Surrogate-model predictions

When Be on Si's site next to Sn on C's site in 4H-SiC in P63mc is calculated with ML-estimated HSE06 (remark: shallow levels aren't counted), the (-1/0) level relative to the valence band maximum is 1.61 eV.
We ran ML-estimated HSE06 on In on Hf's site next to Se on O's site in monoclinic HfO2 in P21/c (remark: shallow levels aren't counted) and found that its (+1/+3) level relative to the valence band maximum is 1.48 eV.
When the Ge_Zr–Be_Zr center in monoclinic zirconium dioxide is calculated with estimated HSE06 (remark: shallow levels aren't counted), the (-2/0) level relative to the valence band maximum is 1.58 eV.
When Sb on In's site next to interstitial O in bixbyite In2O3 in Ia-3 is calculated with ML-estimated HSE06 (remark: shallow levels aren't counted), the (0/+2) level relative to the valence band maximum is 1.6 eV.